## O₂₇Sr₂Ti₂V₉ [P4/mmm]
ML-r²SCAN results
shear modulus: 44.0 GPa

## Ti₂AlN deposited on F-terminated diamond(111)
ML-r2SCAN with HSE06 band edges results
remark: this method failed a lab check
electron barrier: 0.66 eV

## KLi₈Sn₈Te₁₆Tl₇ [P1]
ML-HSE06 results
estimated band gap: 0.85 eV

## 1L phosphorene/CoSi₂(110)
ML-r2SCAN+rVV10 results
unrelaxed work of separation: 1.93 J/m²

## Rb2SbPuTe4 [P2/m]
ML-HSE06 results
estimated band gap: 1.50 eV

## Rh2CeCl2Br6 [P21]
ML-r2SCAN+U+rVV10 results
estimated band gap: 0.53 eV

## SrZrO3/SrHf0.25Ti0.75O3 on KNbO3(001)
an ML model of a dielectric-dependent hybrid+SOC results
remark: this method failed a lab check
electron barrier from the first layer into the second: -1.66 eV

## YNi [Pnma], (210) surface
ML-r²SCAN results
surface energy: 1.21 J/m2